ML estimates for known or invented materials (not calculations):

Within ML-r2SCAN meta-GGA, tetragonal CoHfO6Ta (P-42_1m, No. 113) is found to have an absolute value of the hydrostatic piezoelectric charge coefficient of 0.46 pC/N.
Within ML-r2SCAN meta-GGA, Mg4CdS5 (R3m) is found to have an absolute value of the hydrostatic piezoelectric charge coefficient of 0.14 pC/N.
monoclinic IO7VZn2 (Pc, No. 7) was studied in ML-r2SCAN meta-GGA, where its absolute value of the hydrostatic piezoelectric charge coefficient equals 9.73 pC/N.
NaZnN (F-43m) was studied in ML-r2SCAN meta-GGA, where its absolute value of the hydrostatic piezoelectric charge coefficient equals 0.04 pC/N.